formula	space group	case	method	remark	result
R-3m HgIn(01-12) on P4/nmm PrOI(001)	-	-	ML-r2SCAN+rVV10	this method failed a lab check	work of separation 0.26 J/m²
GaVO4 (gallium vanadate)	#109	-	ML-r2SCAN+U	-	CBM effective mass 1.76 m0
P63/mmc BaAgSb(0001) grown on Fm-3m PbSe(110)	-	-	ML-r2SCAN+rVV10 with HSE06 band edges	-	valence band offset (BaAgSb relative to PbSe) 1.21 eV
amorphous Ge18Te19Se63	-	-	ML-DFT-HSE06	a learned potential made the glass	estimated Eg excluding tail states 2.01 eV
SiGe(110) with an YIn overlayer	-	-	ML-r2SCAN with HSE06 band edges	this method failed a lab check	barrier height ΦBn 0.60 eV
KBiF4	#141	(321) surface, from the bulk band edges	ML-DFT-HSE06	-	ionisation energy 7.89 eV
R-3m NaInSe2(10-14) covered by Fm-3m VN(100)	-	-	ML-r2SCAN+rVV10	this method failed a lab check	work of separation 0.70 J/m²
P63/mmc V2GaC(0001) covered by Pm-3m ZrRu(110)	-	-	ML-r2SCAN+rVV10	this method failed a lab check	work of separation 4.91 J/m²
GeTi2O6	C2/c	(11-1) surface	ML-r2SCAN+rVV10	-	ionisation energy 8.19 eV
Ni(001) in contact with Ta2O5(111) (B-type pentoxide structure)	-	-	ML-r2SCAN+rVV10	this method failed a lab check	work of separation 1.49 J/m²
ThSnO4	#88	-	ML-DFT-r2SCAN	without LO-TO splitting	highest phonon wavenumber at q = 0 (without LO–TO splitting) 690 1/cm
MgNb2O6	Pbcn	(310) surface	ML-DFT-r2SCAN	-	γ_surf 1.11 J/m²
amorphous Al0.53Si0.37B0.1O1.562N0.082	-	-	ML-r2SCAN+rVV10	a learned potential made the glass	density ρ 2.67 g/cc
Pm-3m TmIn3(110) on F-43m BAs(111)A, fit 4	-	-	ML-r2SCAN+rVV10 with HSE06 band edges	this method failed a lab check; 4f levels left out	barrier height ΦBn 1.26 eV
BaGeMoO6	#38	-	ML-DFT-r2SCAN	-	rigidity modulus 46.4 GPa
ZnCdTe (Zn fraction 0.1875)/CdMgTe (Cd fraction 0.9375) heterojunction (substrate: CdTe(001))	-	-	ML-HSE06 + SOC	this method failed a lab check	valence band offset (Zn0.1875Cd0.8125Te relative to Cd0.9375Mg0.0625Te) 0.07 eV
TlIBr2	#166	-	ML-r2SCAN+rVV10	-	effective mass of a hole (m*h) 1.62 m0
amorphous 63MgO·37HfO2	-	-	ML-r2SCAN with HSE06's shift	a learned potential made the glass; this method failed a lab check	estimated optical gap E_opt from Tauc extrapolation 5.39 eV
amorphous 37HfO2·31TiO2·28PbO·4SrO	-	-	ML-r2SCAN+rVV10	a learned potential made the glass	density ρ 7.41 g/cc
(La,Sn)Ox-inserted amorphous SiO2/HfO2 (inserted cations: 50% La, 50% Sn)	-	-	ML-DFT-r2SCAN	a learned potential made the glass; this method failed a lab check; the HfO2 is largely crystalline	shift in threshold voltage -0.366 V
Sc2As3Al2	#65	-	ML-DFT-r2SCAN	-	formation energy -0.88 eV per atom
Pd(100)/monolayer GaS junction	-	-	ML-r2SCAN+rVV10 with HSE06 band edges	this method failed a lab check	barrier height ΦBn 1.15 eV
Ba(SCN)2 (barium thiocyanate)	#12	-	ML-DFT-HSE06	-	ion-clamped dielectric constant 3.08
NbO(VO4)	P-1	-	ML-DFT-r2SCAN	-	electronic dielectric permittivity εel (r2SCAN meta-GGA) 5.24